crystal; symmetry; system; method; result
Sc2ZnNi3; P4/mmm, tetragonal; (210) surface plane; ML-DFT (r2SCAN); adsorption energy of N by r2SCAN -1.9 eV
Mg3TiO5; Cmcm, orthorhombic; (001) surface plane; ML-DFT (r2SCAN); adsorption energy of CH3 by r2SCAN 1.2 eV
RbCsSc2O4; R-3m, rhombohedral; (01-18) surface plane; ML-RPBE; adsorption energy of H by RPBE 0.3 eV
Ba2BeZn3P4; P21/m, monoclinic; (001) surface plane; ML-RPBE; adsorption energy of CO by RPBE -0.3 eV
Ti2Fe2Ga; Cmmm; (010) surface; ML-BEEF-vdW, on RPBE's structures; adsorption energy of H by BEEF-vdW -0.6 eV
GdIrGe; Pnma; (101) surface; ML-DFT (r2SCAN); adsorption energy of CO by r2SCAN -2.4 eV
RbY2AsS2; P-3m1, trigonal; (01-12) surface plane; ML-RPBE; adsorption energy of H by RPBE 0.7 eV
magnesium aluminate; Fd-3m, cubic; (311) surface plane; ML-DFT (r2SCAN); adsorption energy of O by r2SCAN 1.6 eV
Ti5Cd3Sb6Te3; R32, rhombohedral; (10-14) surface plane; ML-DFT (r2SCAN); adsorption energy of H by r2SCAN -0.1 eV
MoOsB2; Pmc21, orthorhombic; (100) surface plane; ML-DFT (r2SCAN); adsorption energy of F by r2SCAN -1.1 eV
HoPd2In7; I4/mmm; (112) surface; ML-BEEF-vdW, on RPBE's structures; adsorption energy of Cl by BEEF-vdW -1.7 eV
BaPd2S4; P21/m, monoclinic; (001) surface plane; ML-RPBE; adsorption energy of H by RPBE 0.4 eV